1. orthorhombic AgO$_4$Se (Cmc2$_1$): ML-DFT-r2SCAN electron polaron binding energy 99 meV
2. orthorhombic Ca$_2$GaO$_5$Rh (Cmc2$_1$): ML-DFT-r2SCAN electron polaron binding energy 135 meV
3. Cs2SiB4S9 (C2): ML-DFT-r2SCAN electron polaron binding energy 72 meV
4. ZnAuPS4 (P-1): ML-r2SCAN+rVV10 and r2SCAN electron polaron binding energy 30 meV
5. tetragonal Cd$_2$InNaSe$_4$ (I-42m): ML-r2SCAN+rVV10 and r2SCAN electron polaron binding energy 13 meV
6. rhombohedral AlB$_8$Bi$_3$O$_{27}$Rh$_6$ (R32): ML-DFT-r2SCAN electron polaron binding energy 138 meV
7. triclinic Br$_9$C$_2$La$_5$ (P-1): ML-DFT-r2SCAN electron polaron binding energy 118 meV
8. tetragonal LaNa$_5$O$_{16}$W$_4$ (I4$_1$/a): ML-DFT-r2SCAN electron polaron binding energy 300 meV